Estimates, from a fitted model

For each compound: ML-estimated heat of formation [eV atom⁻¹]; ML-estimated bulk modulus [GPa]; ML-estimated melting point [K]
Cl6 Na1 Nd1 Rb2 = -2.43, 20, 1017
HfAl2.01Zn0.99 = -0.44, 110, 1593
Cl1 F2 K1 O2 [Pca21, orthorhombic] = -1.08, 13, 363
Ag3BiS3 [P212121] = -0.21, 32, 846
Ge0.6976Sn0.299Te [Fm-3m] = -0.23, 38, 886
I4 V1 = -0.44, 12, 579
Ga2 Ge1 S1 = -0.43, 68, 941
Ga4 Gd9 = -0.52, 51, 1397